Neural-network predictions for materials that may not exist (not calculations):

Calculations on a Ba-on-Ca antisite defect in BaCa₂Pb₂O₇ (Cmcm, orthorhombic) with ML-r2SCAN with HSE06 band edges (remark: further charges may be stable) yield a (+/0) defect level above the top of the valence band of 0.62 eV.